Estimates, from a fitted model

Columns: ML-estimated incompressibility [GPa]; ML-estimated Young's modulus [GPa]
Pt1 Si3 Zr1: 159 206
Ca3 Ge1 Ni1 O6: 123 145
BiTeF: 35.5 34.4
As4 Si5: 51 94
F3 K1 Sr1: 43.7 57
Co1 O4 Ta1: 199 257
Lu$_{0.76}$Nd$_{0.24}$Fe$_{2}$O$_{4}$: 139 144
Ge2 Ni2 O8 Si1: 149 183
Fe2 Si8 Ti3: 158 269
K2Si2Se5: 15.8 20.4
Cl4 Li1 Tb1 (I4$_{1}$/a): 37.9 36.4
Tb$_{1.97}$Bi$_{0.03}$Ir$_{2}$O$_{7}$: 204 204
Gd9Sb5Ge5: 68 95
Mg0.9Zn0.1H2: 46.4 78
Fe8 Hf3 Te1 (P6$_{3}$/mmc): 149 184
Yb$_{0.1}$W$_{0.9}$In$_{2}$: 109 138